Compound, Space group, System, Functional, Ionisation energy [eV]
BiAlO3, "C2/c, no. 15", "(110) face, from the bulk band edges", ML-r2SCAN, 6.0